Estimated by a model fitted to DFT

- baddeleyite-type HfO2, complex formed by an interstitial sodium atom and a substitutional magnesium impurity at the hafnium site (Na_i–Mg_Hf): ML-estimated HSE06 (remark: shallow levels aren't counted) (-/+) defect level above the top of the valence band 0.99 eV
- BN in F-43m, Si on B's site next to interstitial Li: ML-predicted HSE06 (remark: shallow levels aren't counted) (0/2+) defect level above the top of the valence band 4.05 eV
- alpha-Al2O3, complex formed by an interstitial hydrogen atom and a substitutional potassium impurity at the aluminum site (H_i–K_Al): ML-predicted HSE06 binding energy for E_F = E_v + E_g/2 (positive if bound) 1.74 eV
- Cu2O in Pn-3m, Mn on Cu's site next to a vacancy of O: ML-predicted HSE06 binding energy for p-type limit, E_F = E_v (positive if bound) 0.12 eV
- wurtzite AlN in P63mc, N on Al's site next to S on N's site: estimated HSE06 binding energy for p-type limit, E_F = E_v (positive if bound) 0.03 eV
- 4H-SiC in P63mc, complex formed by a substitutional antimony impurity at the carbon site and a substitutional iron impurity at the carbon site (Sb_C–Fe_C): surrogate HSE06 (remark: shallow levels aren't counted) (2+/3+) defect level above the top of the valence band 0.38 eV
- wurtzite GaN in P63mc, O on N's site next to Zr on Ga's site: ML-HSE06 binding energy for p-type limit, E_F = E_v (positive if bound) -0.49 eV
- rutile GeO2 in P42/mnm, Ti on Ge's site next to interstitial Mn: ML-estimated HSE06 binding energy for (Ti_Ge–Mn_i)^{3+} from Ti_Ge^{0} + Mn_i^{3+} (positive if bound) 0.29 eV
- hexagonal La2O3 in P-3m1, Co_i migration, doubly positive: estimated r2SCAN migration barrier 1.11 eV
- beta-Ga2O3 in C2/m, Br on O's site next to interstitial O: ML-predicted HSE06 binding energy for (Br_O–O_i)^{2+} from Br_O^{+} + O_i^{+} (positive if bound) -0.5 eV
- zinc-blende ZnSe in F-43m, Al on Zn's site next to Si on Zn's site: surrogate HSE06 binding energy for E_F = E_v + E_g/2 (positive if bound) -0.62 eV
- rutile TiO2 in P42/mnm, complex formed by an interstitial iron atom and an interstitial copper atom (Fe_i–Cu_i): ML-predicted HSE06 (remark: shallow levels aren't counted) (5+/6+) defect level above the top of the valence band 0.12 eV